Machine-learning estimates (not simulated directly):

YSc2S4 in P4/mmm | ML-r²SCAN | G: 54 GPa
Sb2Si2Te5 in P-3m1 | ML-r²SCAN | G: 19 GPa
ordered BiAs0.875P0.125 in Ibam | ML-r2SCAN+rVV10 | G: 28 GPa
Ru2ZnB in Cmcm | ML-r²SCAN | G: 115 GPa
Mo16N21 in P-62m | ML-r²SCAN | G: 204 GPa
Ta7Re3Pd in Pm | ML-r²SCAN | G: 108 GPa
Al2Te2S in Cc | ML-r²SCAN | G: 19 GPa
CdVN2 in Cm | ML-r²SCAN | G: 39 GPa
MgF4·2H2O in Pbcn | ML-r2SCAN+rVV10 | G: 23 GPa
C5H13N3O3 in P-1 | ML-r2SCAN+rVV10 | G: 7 GPa
Y6Hf12Lu4N9 in P-1 | ML-r²SCAN | G: 78 GPa
Sr6As3N in R-3 | ML-r2SCAN+rVV10 | G: 14 GPa